Estimates from a network trained on simulations for known or invented materials.

formula	space group	case	functional	remark	result
scandium iron cobalt carbide Sc$_2$Fe$_3$Co$_3$C$_2$	Pm	-	ML-r²SCAN	-	plasma energy 1.9 eV
HgS	P3221	Ni on Hg's site, in the growth that favours it most	ML-r2SCAN+rVV10 with HSE06 band edges	further charges may be stable	formation energy (E$_F$ = E$_g$/2) 0.8 eV
cesium lithium hafnium telluride Cs$_2$Li$_2$HfTe$_4$	C222	(131) facet	an ML model of the study of adsorption in HSE06 (starting from r2SCAN's structures)	-	O adsorption energy (HSE06) 0.4 eV
cesium thallium selenide CsTlSe	P3m1	-	ML-r2SCAN+rVV10	-	ΔH$_f$ -0.9 eV/atom
lanthanum aluminum telluride LaAlTe$_2$	P2$_1$/m	T/K = 300	ML-r2SCAN+rVV10	-	isotopically pure lattice thermal conductivity 1.9 W/m·K
Gd3TlO	Pm-3m	(211) surface	ML-r2SCAN+rVV10	-	work function 3.1 eV
tin telluride SnTe	Pnma	copper atom occupying a tin lattice site, in the growth regime where the defect forms most readily	ML-r2SCAN+rVV10 with HSE06 band edges	further charges may be stable	formation energy (E$_F$ = E$_g$/2) 0.6 eV
interface of Hg$_x$Zn$_{1-x}$Se (x = 0.5625) with In$_x$Al$_{1-x}$As (x = 0.25) on InP(001)	-	-	ML-HSE06 + spin-orbit coupling	this method failed a lab check	valence-band offset (first layer minus the second layer) -0.1 eV
interface of Zn$_x$Cd$_{1-x}$Se (x = 0.375) with In$_{0.5625}$Al$_{0.4375}$As$_{0.5625}$P$_{0.4375}$ on GaSb(001)	-	-	ML-HSE06 + spin-orbit coupling	this method failed a lab check	valence-band offset (first layer minus the second layer) -0.5 eV
ZnPt$_3$Al$_4$ intermetallic	Im$\bar{3}$m	(110) facet	ML-r²SCAN	-	γ$_{surf}$ 0.9 J/m2
ScFe$_2$ intermetallic	P6$_3$/mmc	(10$\bar{1}$0) facet	ML-RPBE	-	CO adsorption energy (RPBE) -2.3 eV
amorphous W94Si6 oxide	-	-	ML-r2SCAN+rVV10	a learned potential made the glass	density ρ 5.2 g/cm3
La$_5$Ir$_4$Sn$_{10}$ intermetallic	P4/mbm	(110) facet	ML-r²SCAN	-	γ$_{surf}$ 1.1 J/m2
Zr$_4$GeAs$_4$	C2	-	ML-r²SCAN	-	predicted E$_g$ 0.0 eV
interface of Al$_{0.75}$Ga$_{0.25}$As$_{0.875}$P$_{0.125}$ with In$_x$Ga$_{1-x}$As (x = 0.5) on AlAs$_{0.6875}$Sb$_{0.3125}$(001)	-	-	ML-HSE06 + spin-orbit coupling	this method failed a lab check	conduction-band offset (second layer minus the first layer) -0.6 eV
SrGaO(BO3)	Pbam	-	ML-r²SCAN	-	m$_e$* 0.5 m₀
Pnma SrZnO2(001) on F-43m GaAs(111)A, fit 2	-	-	ML-r2SCAN+rVV10 with HSE06 band edges	-	valence-band offset (film minus the substrate) -2.9 eV
Sb$_2$S$_3$ (010) surface	P2$_1$/c	from the bulk band edges	ML-r2SCAN+rVV10	-	ionisation energy 5.8 eV
Ti2Mg3Ag	Pmm2	-	ML-r²SCAN	-	predicted E$_g$ 0.0 eV
InAs0.375P0.625/MgS0.125Se0.75Te0.125 on InP(001)	-	-	ML-HSE06 + spin-orbit coupling	this method failed a lab check	valence-band offset (first layer minus the second layer) 1.1 eV
Ag2BaSnSe4(001) (I222) on a BaTiF6(10-10) (R-3m) substrate	-	-	ML-r2SCAN+rVV10 with HSE06 band edges	-	valence-band offset (film minus the substrate) 5.7 eV
Sr$_2$ZnPN (001) surface	P2$_1$/m	from the bulk band edges	ML-HSE	-	ionisation energy 2.5 eV
amorphous Ge-Mg-O-N (cation ratio Ge:Mg = 84:16, N/(N+O) = 0.18)	-	-	ML-HSE	a learned potential made the glass	predicted gap with tail states 3.7 eV
HfGa3 on O-terminated diamond(110)	-	-	ML-r2SCAN with HSE06 band edges	this method failed a lab check	electron barrier height 3.3 eV